Estimates for ideal, clean interfaces

{"formula": "TiSe2(0001) [P-3m1]/HgCdO2(010) [C2/m]", "xc": "estimated r2SCAN+rVV10", "remark": "this method failed a lab check: work of separation", "separation work [J/m2]": 0.4}
{"formula": "Cmcm LaRh(010) on F-43m GaN(100)", "xc": "estimated r2SCAN+rVV10", "remark": "this method failed a lab check: work of separation", "separation work [J/m2]": 3.3}
{"formula": "VIr3(111) [Pm-3m]/Sc3InN(111) [Pm-3m]", "xc": "estimated r2SCAN+rVV10", "separation work [J/m2]": 4.5}
{"formula": "Fddd TiGe2(111) on Fm-3m Al(100)", "xc": "estimated r2SCAN+rVV10", "separation work [J/m2]": 1.7}
{"formula": "Li2Te(111) [Fm-3m]/La2O3(01-11) [P-3m1]", "xc": "estimated r2SCAN+rVV10", "separation work [J/m2]": 0.7}
{"formula": "BeO2H2(001) [P2_12_12_1]/SrAgP(10-14) [P6_3/mmc]", "xc": "estimated r2SCAN+rVV10", "separation work [J/m2]": 0.7}
{"formula": "GeO2(10-11) [P3_121]/CrSBr(001) [Pmmn]", "xc": "estimated r2SCAN+rVV10", "separation work [J/m2]": 0.2}
{"formula": "NbAs2(10-1) [C2/m]/CaSb2O6(11-20) [P-31m]", "xc": "estimated r2SCAN+rVV10", "remark": "this method failed a lab check: work of separation", "separation work [J/m2]": 1.2}
{"formula": "Pm-3m Ni3Ge(111) on P63/mmc Na3P(0001)", "xc": "estimated r2SCAN+rVV10", "remark": "this method failed a lab check: work of separation", "separation work [J/m2]": 0.9}
{"formula": "P63mc AlN(10-10) on I-42d MgGeP2(100)", "xc": "estimated r2SCAN+rVV10", "separation work [J/m2]": 1.4}
{"formula": "SiTe2(01-11) [P-3m1]/Hf5Te4(110) [I4/m]", "xc": "estimated r2SCAN+rVV10", "separation work [J/m2]": 1.3}
{"formula": "Au(100) [Fm-3m]/Ra(110) [Im-3m]", "xc": "estimated r2SCAN+rVV10", "separation work [J/m2]": 2.1}
{"formula": "C2/m Gd3BiO3(100) on Pbam PbZrO3(100)", "xc": "estimated r2SCAN+rVV10", "separation work [J/m2]": 1.3}
{"formula": "CoAl(110) [Pm-3m]/PtCoO2(11-20) [R-3m]", "xc": "estimated r2SCAN+rVV10", "separation work [J/m2]": 3}
{"formula": "film of Ti(0001) on LiTaO3(10−10)", "xc": "estimated r2SCAN+rVV10", "remark": "this method failed a lab check: a work of adhesion's change between two substrates", "ideal work of separation (W_sep) [J/m2]": 2.8}
{"formula": "MgAl2C2(0001) [P-3m1]/La4Ti3O12(0001) [R-3]", "xc": "estimated r2SCAN+rVV10", "separation work [J/m2]": 1.7}